Output of a DFT surrogate for possibly hypothetical materials (not first-principles results):

With ML-DFT-r2SCAN, we obtain for zinc-blende sodium chloride a ΔE$_{f}$ of -1.99 eV per atom.